Q: What does ML-hybrid DFT (HSE06) give for Ni₈CoSc₁₅O₃₂ [P1̄]?
A: The lead of parallel spins over the best other order is -6 meV per magnetic atom.

Q: What does ML-DFT (r2SCAN) give for ScRh4CuGa2 [P4/mmm]?
A: The absorption of a small sphere in water (700 to 1350 nm) is 5.1 μm²/μm³.

Q: What does ML-r2SCAN+rVV10 shifted to the HSE06 gap give for C₉H₁₃NO₃ [P2₁]?
A: The onset of direct absorption at 1 per μm is 5.1 eV.

Task: estimate the ML-DFT (r2SCAN) result for Ba₄GaPtAu₃ [Fmm2].
Answer: lowest plasma frequency 1.9 eV

Q: What does ML-DFT (r2SCAN) give for Cu₂FeIr [I4̄m2]?
A: The states at Fermi level is 0.47 per eV per atom.

Task: estimate the ML-r2SCAN+rVV10 shifted to the HSE06 gap result for SrMgAsI [R3̄m].
Answer: refractive index at 589 nm (along c) 2.5

Task: estimate the ML-r2SCAN+rVV10 result for In₇Sn₅Te₁₂ [Ama2].
Answer: universal anisotropy index 1.0

Q: What does ML-hybrid DFT (HSE06) give for Ag₂MgSnTe₄ [I4̄2m]?
A: The predicted least direct gap is 0.8 eV.